# Predictions of a model fitted to DFT for real and hypothetical materials

We ran ML-r²SCAN+rVV10 on the (0001) facet of CsNaTeCl6 in P312, No. 149 and found that its surface energy is 0.14 J/m2. We ran ML-r²SCAN+rVV10 with HSE06 band edges on the point defect Li(Cu) in Cu2FeZr3S8 in R-3m, No. 166 (remark: further charges may be stable) and found that its transition level above valence band (0/-1) is 0.59 eV. We ran ML-DFT (r2SCAN) on the point defect V(Pt)× in Pt20Te7 in R-3, No. 148 (Pt-rich conditions) and found that its formation energy is -0.12 eV. We ran ML-HSE06 with spin–orbit coupling on Zn0.0625Cd0.9375Te/Zn0.5Mg0.5Te on CdTe(110) (remark: this method failed a lab check) and found that its hole barrier from the first layer into the second is 0.24 eV. We ran ML-hybrid DFT (HSE06) on the (01-12) facet of Sb3AsSe5S in P3m1, No. 156 (from the bulk band edges) and found that its ionization energy is 5.33 eV. When As–Sb–Te–Se glass (5 at.% As, 10 at.% Sb, 51 at.% Te and 34 at.% Se) is calculated with ML-r²SCAN+rVV10 (remark: a learned potential made the glass), the density is 5.36 g/cm³. When the (100) surface of FrS2AtO8 in C2/m is calculated with ML-DFT (r2SCAN), the ionization energy is 7.45 eV. We ran ML-HSE06 with spin–orbit coupling on the GaAs0.25P0.75/In0.375Al0.625P heterojunction, coherently strained to (001)-oriented GaAs (remark: this method failed a lab check) and found that its hole barrier from the first layer into the second is 0.59 eV. We ran ML-HSE06 with spin–orbit coupling on the In0.625Al0.375P/In0.0625Al0.8125Ga0.125As0.4375P0.5625 heterojunction, coherently strained to (001)-oriented GaAs (remark: this method failed a lab check) and found that its electron barrier from the first layer into the second is -0.28 eV. When Ge–Sb–Te–Se glass (7 at.% Ge, 9 at.% Sb, 76 at.% Te and 8 at.% Se) is calculated with ML-DFT (r2SCAN) (remark: a learned potential made the glass), the static dielectric constant is 35.2. We ran ML-r²SCAN+rVV10 on Yb9Cd4Au3I12 in P-1, No. 2 and found that its shear modulus is 11.9 GPa. We ran ML-r²SCAN+rVV10 on TaNi2(001) (I4/mmm) on CuAl(001) (C2/m) (remark: this method failed a lab check) and found that its work of separation is 4.18 J/m². We ran an ML model of a dielectric-dependent hybrid with spin–orbit coupling on the SrGeO3/Ba0.5Pb0.5Sn0.25Ti0.75O3 heterojunction, coherently strained to (001)-oriented NdScO3 (remark: this method failed a lab check) and found that its hole barrier from the first layer into the second is -0.34 eV. When a largely disordered Cd3Al/ZrO2 stack, with 2 O/nm² at the interface is calculated with ML-DFT (r2SCAN) (remark: a learned potential made the glass; this method failed a lab check), the effective work function is 3.91 eV. When BaLiAlZn9O12 in Pmn21, No. 31 is calculated with ML-DFT (r2SCAN), the static dielectric constant is 11.2. We ran ML-PBEsol+U on Bi2CoRhO6 in P21/c and found that its electronic permittivity is 14.2. We ran ML-r²SCAN+rVV10 on I4/mmm In(101) on C2/c Y2SiO5(10-1) (remark: this method failed a lab check) and found that its work of separation is 0.59 J/m². We ran ML-r²SCAN+rVV10 on Pt(111) on a CoSi2(111) substrate (remark: this method failed a lab check) and found that its work of separation is 4.25 J/m². When β-Al0.25In0.25Ga1.5O3/β-In0.25Ga1.75O3 on β-Al0.5In0.25Ga1.25O3(010) is calculated with an ML model of a dielectric-dependent hybrid with spin–orbit coupling (remark: this method failed a lab check), the electron barrier from the first layer into the second is -0.22 eV. When SnSrPOx glass (Sn:Sr:P = 60:23:17) is calculated with ML-r²SCAN+rVV10 (remark: a learned potential made the glass), the Young's modulus is 82 GPa. We ran ML-r²SCAN+rVV10 with HSE06 band edges on a film of InGaP2(100) (P-4m2) [zincblende (110)] on BN(110) (F-43m) and found that its valence offset (film less substrate) is 2.05 eV. We ran ML-DFT (r2SCAN) on the (10-1) facet of Zr3Pd7 in C2/m, No. 12 and found that its surface energy is 1.90 J/m2. When Ac12O15N2 in R32, No. 155 is calculated with ML-r²SCAN, quasi-harmonic to first order, the mean linear thermal expansion at 300 K by r2SCAN is 8.3 10⁻⁶/K. When the (001) facet of Ti3V9N14 in P1, No. 1 is calculated with ML-DFT (r2SCAN), the work function is 3.77 eV.